Estimates from a network trained on simulations for materials that may not exist (not calculations).

Calculations on the Ni(OH)₂ bilayer with ML-r²SCAN+rVV10 (remark: this method failed a lab check) yield a separation work of 0.643 J/m2.